| Formula | Symmetry | Case | Functional | Antisite pair formation energy (nearby sites) [eV] |
|---|---|---|---|---|
| KFeGe3O8 | P-1 | Ge and Fe on each other's sites, charge: 0 | ML-r²SCAN | 1.16 |
| Zr3Ga2 | P4/mbm | Ga and Zr on each other's sites, charge: 0 | ML-r²SCAN | 3.02 |
| ruthenium diphosphide (RuP₂) | Pnnm | Ru–P antisite pair, charge: 0 | ML-r²SCAN | 4.60 |
| Ni₂GeY | I4 | Ge–Y antisite pair, charge: 0 | ML-r²SCAN | 3.20 |
| BiRu | P6₃/mmc | Bi–Ru antisite pair, charge: 0 | ML-r²SCAN | 3.00 |
| Rh2VGa | I41/acd | Ga and V on each other's sites, charge: 0 | ML-r²SCAN | 0.92 |
| Co₂MgCu₃O₈ | R3̄m | Cu–Co antisite pair, charge: 0 | ML-r2SCAN+U | 0.13 |
| Sb6Te13 | R-3m | Te and Sb on each other's sites, charge: 0 | ML-r²SCAN | 0.39 |